Machine-learning estimates, not calculations

When the Ta-on-Zr substitution in the first coordination shell of F at a site normally held by O in ZrSiO4 in I41/amd is calculated with ML-predicted HSE06 (remark: shallow levels aren't counted), the location of ε(0/-1) above the valence band edge is 5.44 eV.
When migration of interstitial nitrogen in GeO2 in P42/mnm (rutile, charge -3) is calculated with ML-predicted HSE06, the migration barrier is 1.7 eV.
When Cl on O moving with a neighbouring V_O with charge +3 in BeO (wurtzite) is calculated with surrogate HSE06, the energy barrier for diffusion (excluding formation) is 2.73 eV.
We ran estimated HSE06 on the first-neighbour pair formed by one La atom in place of a host Ce atom and one P atom in place of a host Ce atom in fluorite CeO2 and found that its pair binding energy at total charge +2 is 0.65 eV.
When a nearest-neighbor pair of Li replacing an In atom and B on the In site in ZB InP is calculated with surrogate HSE06, the E_B (neutral) is 0.23 eV.
When the Hf_Zn-Sc_Zn pair in zinc-blende ZnS is calculated with ML-HSE06, the binding energy for Hf_Zn(0) + Sc_Zn(0) → Hf_Zn–Sc_Zn(0) is 0.51 eV.
When the 1NN complex of interstitial N with the Sr_Sn substitutional defect in α-SnO is calculated with surrogate HSE06 (remark: shallow levels aren't counted), the energy of the +1/-1 transition below the conduction band bottom is 0.27 eV.
We ran ML-HSE06 on a Ni_i interstitial beside substitutional Li on the Mg sublattice in rock-salt MgO (remark: shallow levels aren't counted) and found that its transition level above valence band (+1/0) is 2.78 eV.
We ran estimated DFT-HSE06 on a vanadium interstitial defect next to interstitial O in baddeleyite (ZrO2) and found that its binding energy (positive if they attract) (Fermi level at the conduction band's bottom) is -0.05 eV.
When a complex of P at an As site and interstitial O in zinc-blende BAs is calculated with ML-predicted HSE06, the binding energy (positive if they attract) (P_As(0) + O_i(0) → P_As–O_i(0)) is 0.43 eV.
We ran ML-predicted HSE06 on arsenic substituting for oxygen next to nitrogen replacing an oxygen atom in cubic In2O3 and found that its pair binding energy at total charge 0 is 1.66 eV.
We ran estimated r2SCAN on vacancy-mediated La_C (V_C partner) in rock-salt TiC and found that its kinetic barrier to long-range diffusion is 5.35 eV.